Estimates, from a fitted model

For each compound: ML-estimated formation enthalpy [eV per atom]; ML-estimated highest optical phonon frequency [cm⁻¹]
Tl4Ho, -0.23, 117
GdTb3Si3O12, -3.65, 992
GaNb5, -0.16, 252
Hf3As2O9, -2.91, 874
Pb0.92Ba0.08SO4, -1.64, 1158
LiSb2, -0.30, 263
Co3Ga4, -0.28, 293
Co3Br8, -0.62, 273